These notes report only estimates from a machine-learned model of what the named methods would give, not calculations or measurements. Some random noise has been added.

Question: For the In(101)/WSi$_{2}$(001) interface with nitrogen at 9.7 atoms per nm² (remark: not checked against measurements), what is the work of separation in estimated r²SCAN? Answer: about 0.53 J m⁻².
When an extra sulfur atom between lattice sites placed at the Al-on-SiGe(110) interface (remark: an idealized interface) is treated with estimated r²SCAN, the dopant segregation energy (positive if the dopant prefers the semiconductor interior to every interface site) is -1.38 eV.
Turning to the copper interstitial trapped by a vacant site bordered by two Sb in substitutional positions in diamond cubic silicon (remark: all defects neutral), the estimated HSE06 incremental interstitial binding energy amounts to 3.3 eV.
Applied to interstitial Ag next to interstitial F in zinc-blende GaSb (F-43m), estimated HSE06 gives the E_b (neutral defects, positive if bound) as about 1.2 eV.
